Machine-learning estimates, not calculations

| Formula | Symmetry | System | Functional | Remark | Result |
|---|---|---|---|---|---|
| wurtzite ZnO | - | nearest-neighbor pair of silicon on the zinc site and germanium on the zinc site | ML-estimated HSE06 | - | fixed-charge binding energy (q = +2) 0.06 eV |
| monoclinic HfO2 | - | F_i interstitial next to an extra, interstitial Fe atom | ML-predicted HSE06 | shallow levels aren't counted | transition level above valence band (+2/+1) 2.05 eV |
| monoclinic ZrO2 | - | Hf substituting for Zr directly beside Ga occupying one O site | ML-estimated HSE06 | - | pair binding energy (Ga_O(-1) + Hf_Zr(0) → Ga_O–Hf_Zr(-1)) 0.08 eV |
| alpha-gallium nitride | - | pair made of vanadium in an interstitial position and a calcium-for-gallium substitution | estimated hybrid DFT (HSE06) | - | binding energy (positive if they attract) (Ca_Ga(-1) + vanadium_i(+2) → Ca_Ga–vanadium_i(+1)) 1.4 eV |
| β-Ga2O3 | - | Mg on the Ga site beside Ca at a Ga site | estimated HSE06 | - | neutral-state association energy 0.55 eV |
| zinc-blende SiC | - | tin substituting for silicon next to tellurium on the silicon site | ML-HSE06 | - | binding energy with the Fermi level at mid-gap -0.12 eV |
| diamond-cubic Ge | Fd-3m | F_Ge substitution paired with tin at a germanium site | estimated HSE06 | shallow levels aren't counted | thermodynamic 0/-1 level above the valence band 0.54 eV |
| hexagonal La2O3 | - | Mg_La-V_La pair | ML-estimated HSE06 | shallow levels aren't counted | (-1/-2) level measured from the valence band maximum 1.21 eV |
| quartz (SiO2) | P3221 | complex of Li replacing a Si atom and P in place of one O atom | surrogate HSE06 | - | complex binding energy with E_F at the valence band's top 8.85 eV |
| zinc-blende ZnSe | - | nearest-neighbour pair of substitutional In on the Zn site and an extra K atom between lattice sites | surrogate HSE06 | - | binding energy of the 0 complex -0.2 eV |
| rutile GeO2 | - | C_i-H_i pair | ML-predicted HSE06 | - | defect-pair binding energy for C_i(+2) + H_i(+1) → C_i–H_i(+3) -0.1 eV |
| bixbyite In2O3 | Ia-3 | Al on In's site next to interstitial Be | ML-predicted HSE06 | - | pair binding energy at total charge +2 0.43 eV |
| SiGe, ordered as zinc blende (the real alloy is random) | - | interstitial C next to the Mg_Si substitutional defect | ML-estimated HSE06 | shallow levels aren't counted | position of the +1/0 level above the VBM 0.05 eV |
| rhombohedral LaAlO3 | R-3c | W atom occupying an Al site beside Ge replacing an Al atom | ML-estimated HSE06 | shallow levels aren't counted | transition level above valence band (+3/+2) 3.3 eV |
| In0.5Ga0.5As, with In and Ga in alternate (001) planes (the real alloy is mostly random) | - | C_Ga-Ta_In pair | ML-HSE06 | - | charge-neutral pair binding energy 0.13 eV |
| zinc-blende ZnS | - | Re on interstitial sites, q = 0 | ML-estimated r2SCAN | - | activation energy for migration 1 eV |